Machine-learning estimates, not calculations

[surrogate r2SCAN] 4H-SiC, vacancy-mediated La_C (V_C partner), q = -1: migration enthalpy = 4.81 eV